# Estimates from a network trained on simulations for possibly hypothetical materials (not simulated directly)

ML-r2SCAN meta-GGA predicts that InRh4Ti24U3 (space group No. 160) has a states at the Fermi level of 0.88 per eV per atom.
ML-r2SCAN meta-GGA gives CuRh3Ti2 (space group No. 164) a states at the Fermi level of 0.289 per eV per atom.
ML-r2SCAN meta-GGA predicts that Fe5Ge6W (space group No. 65) has a states at the Fermi level of 0.341 per eV per atom.
ML-r2SCAN meta-GGA gives V4NiPdN2 (space group P3m1) a states at the Fermi level of 0.635 per eV per atom.
ML-r2SCAN meta-GGA gives Co6NiRh (space group P-6m2) a states at the Fermi level of 0.80 per eV per atom.
ML-r2SCAN meta-GGA gives AgPtSb (space group No. 216) a states at the Fermi level of 0.442 per eV per atom.
ML-r2SCAN meta-GGA predicts that Ag4BaZr5 (space group No. 5) has a states at the Fermi level of 0.74 per eV per atom.
ML-r2SCAN meta-GGA gives Rh4V3Zn (space group No. 51) a states at the Fermi level of 0.589 per eV per atom.
ML-r2SCAN meta-GGA gives In3Pt2Sr4 (space group No. 12) a states at the Fermi level of 0.475 per eV per atom.
ML-r2SCAN meta-GGA gives Au3Sn4Sr2Y (space group No. 115) a states at the Fermi level of 0.357 per eV per atom.
ML-r2SCAN meta-GGA predicts that La8Si7GeRu4 (space group P4/mmm) has a states at the Fermi level of 0.529 per eV per atom.
ML-r2SCAN meta-GGA predicts that AlAsAu3Ti (space group No. 11) has a states at the Fermi level of 0.371 per eV per atom.